{"compound": "Mg11Ti12Co4Au33O4", "space_group": "P-1", "method": "ML-PBEsol", "bulk modulus [GPa]": 143}